ML-r²SCAN predicts that Ca3SeF3 in R-3 has a mh* of 5.9 m₀.
ML-r²SCAN+U gives K2HfFeIr2S6O6 in Cm a mh* of 5.2 m₀.